interface of In0.125Al0.125Ga0.75As with GaP on GaAs(110) by ML-HSE06 + SOC (remark: this method failed a lab check) → barrier height for holes going from In0.125Al0.125Ga0.75As to GaP 0.3 eV
interface of In0.4375Al0.5625As with In0.5Al0.375Ga0.125As0.875Sb0.125 on InAs0.6875P0.3125(001) by ML-HSE06 + SOC (remark: this method failed a lab check) → barrier height for holes going from In0.4375Al0.5625As to In0.5Al0.375Ga0.125As0.875Sb0.125 -0.2 eV
interface of In0.3125Ga0.6875P with In0.125Ga0.875As on GaAs(001) by ML-HSE06 + SOC (remark: this method failed a lab check) → barrier height for holes going from In0.3125Ga0.6875P to In0.125Ga0.875As -0.5 eV
Al0.3125Ga0.6875As0.8125P0.1875/GaAs0.5625P0.4375 on InP(001) by ML-HSE06 + SOC (remark: this method failed a lab check) → barrier height for holes going from Al0.3125Ga0.6875As0.8125P0.1875 to GaAs0.5625P0.4375 -0.1 eV
interface of GaAs with Si0.625Ge0.375 on Si0.5Ge0.5(001) by ML-HSE06 + SOC (remark: this method failed a lab check) → barrier height for holes going from GaAs to Si0.625Ge0.375 0.1 eV
Al0.9375Ga0.0625Sb/InAs on InP(110) by ML-HSE06 + SOC (remark: this method failed a lab check) → barrier height for holes going from Al0.9375Ga0.0625Sb to InAs 0.3 eV
interface of Si0.0625Ge0.9375 with Ge0.875Sn0.125 on Si0.90625Sn0.09375(001) by ML-HSE06 + SOC (remark: this method failed a lab check) → barrier height for holes going from Si0.0625Ge0.9375 to Ge0.875Sn0.125 -0.3 eV
Al0.8125Ga0.1875As0.8125P0.1875/AlAs0.75Sb0.25 on GaAs(001) by ML-HSE06 + SOC (remark: this method failed a lab check) → barrier height for holes going from Al0.8125Ga0.1875As0.8125P0.1875 to AlAs0.75Sb0.25 -0.5 eV